Calculated results with some random noise added

zinc-blende GaSb (F-43m), Te_Sb-V_Ga pair | approximate HSE06 | pair binding energy (Te_Sb(+1) + v_Ga(-1) → Te_Sb–v_Ga(0)) 0.77 eV